S hopping between interstitial positions in Mn4Ge4Se5S3 (space group Fmmm, #69) (path: the easiest) was studied in ML-r2SCAN on a learned potential's paths, where its migration barrier equals 0.55 eV.

Migration of the Li vacancy in LiZn5Co3Ag3 (space group I4/mmm, #139) (path: the easiest) was studied in ML-r2SCAN on a learned potential's paths, where its migration barrier equals 0.90 eV.

Within ML-HSE06 on a learned potential's paths, migration of the Te vacancy in ScSbTe3 (space group P2/m, #10) (ion charge: -2, path: the easiest) is found to have a migration barrier of 1.29 eV.

Migration of the As vacancy in Mg2Cu6As5 (space group I4/mmm, #139) (path: the easiest) was studied in ML-r2SCAN on a learned potential's paths, where its migration barrier equals 0.50 eV.

Within ML-HSE06 on a learned potential's paths, migration of the Se vacancy in ZnHfSe3 (space group R-3, #148) (ion charge: -2, path: the easiest) is found to have a migration barrier of 1.24 eV.

Within ML-HSE06 on a learned potential's paths, Li hopping between interstitial positions in Li2CdSiS4 (space group Pmn2_1, #31) (ion charge: 1, path: the easiest) is found to have a migration barrier of 0.41 eV.

Li hopping between interstitial positions in NaLi5MgTe4 (space group P2_1/m, #11) (ion charge: 1, path: the easiest) was studied in ML-HSE06 on a learned potential's paths, where its migration barrier equals 0.33 eV.

S hopping between interstitial positions in ZnScMoS4 (space group Imma, #74) (path: the easiest) was studied in ML-r2SCAN on a learned potential's paths, where its migration barrier equals 0.35 eV.

Within ML-r2SCAN on a learned potential's paths, migration of the Ba vacancy in Ba18YMg2Mn3Ni3 (space group P-3m1, #164) (path: the easiest) is found to have a migration barrier of 0.46 eV.

Ga migration by the interstitial mechanism in GaScS3 (space group Pnma) (charge: 3, path: the easiest) was studied in ML-r2SCAN+rVV10 on a learned potential's paths, where its migration barrier equals 0.88 eV.

Migration of the Cs vacancy in Cs4ZrO4 (space group P2_1/c, #14) (ion charge: 2, path: the easiest) was studied in ML-HSE06 on a learned potential's paths, where its migration barrier equals 0.39 eV.

Within ML-r2SCAN+rVV10 on a learned potential's paths, Te hopping between interstitial positions in SrTe (space group Fm-3m, #225) (path: the easiest) is found to have a migration barrier of 0.13 eV.